# ML estimates for real and hypothetical materials (not simulated directly)

At the ML-r2SCAN + SOC level, C3H20Cl2As2O5Pt in P-1 shows a conduction-band spin splitting of 0 meV.
At the ML-r2SCAN+rVV10 level, Cu3AlP2 in I-42d shows a Pugh's ratio B/G of 2.8.
At the ML-DFT-r2SCAN level, the neutral V_Sn defect in FeCu6Ni8SnPd4 in P2_1/m (Sn-rich chemical potentials) shows a defect formation energy (no ionic relaxation) of 2.6 eV.
At the ML-DFT-r2SCAN level, TlInAs2O7 in P-1 shows an E_coh per atom of 4.2 eV per atom.